This document contains no calculations or measurements, only machine-learned estimates of what each named method would give. Some random noise has been added.

This section concerns the C_i defect placed at the Li (bcc)-on-Si(001) interface (remark: an idealized interface), whose dopant segregation energy (positive if the dopant prefers the semiconductor interior to every interface site) in estimated r²SCAN is about -2.8 eV.
The estimated r²SCAN number for the segregation energy (minimum dopant energy over interface sites minus its energy within the semiconductor) of La3In (relaxed from COD 1538828) on Si(001) with zirconium at an interstitial site at the interface (remark: an idealized interface) is -1.67 eV.
Applied to the first-neighbour pair formed by silver substituting for Te and the nickel adatom in 1L MoTe2 (remark: all defects neutral), estimated HSE gives the pair binding energy as about 1.6 eV.
Here the binding energy of the complex for neutral defects (positive = bound) for Cu_i–Y_Ge in Ge is given by estimated HSE as about 2.60 eV.
The estimated HSE result for the binding energy E<sub>b</sub> (positive = bound) for neutral defects of a vacancy–cobalt defect pair (VIn–CoIn) in GaInO<sub>4</sub>Zn (P2/m, ordered alloy phase) is 0.6 eV.
For reference, the estimated HSE binding energy (positive if they attract) (between neutral defects) for the Be_Si–Co_Si complex in diamond cubic Si (Fd-3m) is about 0.59 eV.
For the La/SiGe(001) heterointerface hosting interstitial tungsten (remark: an idealized interface), the segregation energy per atom (most stable interface position minus a position inside the semiconductor) expected from estimated r²SCAN is -2.2 eV.
The value we adopt for the estimated HSE binding energy of the complex for neutral defects (> 0 is attractive) of Cu on Ge's site next to interstitial Sc in zinc-blende SiGe (F-43m, an ordered alloy) is 2.5 eV.
